Estimates, from a fitted model

# ML-estimated band gap [eV]; ML-estimated formation energy [eV atom⁻¹]
In2Li2Se6Sn: 2.1, -0.80
Cu2GeMnO2Se2: 1.9, -0.93
Y2.25Nd0.75In5S12: 1.6, -1.35
CdCsP: 1.1, -0.46
Ag2KSbSe3: 1.7, -0.48
O9Sb2Sr3Y: 4.4, -2.82
GeTe0.96S0.04: 0.67, -0.22
Zn0.3Cd2.7P2: 0.79, -0.22
CrCuInS4: 1.2, -0.73
Cd2FeO6V: 2.1, -1.83
CuHgAsSe3: 1.0, -0.21
ordered K2Te0.5S2.5: 2.1, -0.98
NaYb0.98Al0.02Se2: 1.9, -1.78
Br7CsIn2: 3.8, -1.27
ClFeO4S: 2.4, -1.46
AuO2Y: 3.5, -2.47